# Estimates from a network trained on simulations for materials that may not exist (not calculations)

When Ba2NiSi2O7 in #15 (calculated at 300 K) is calculated with ML-r2SCAN+U, the median phonon mean free path for heat conduction is 30.2 nm.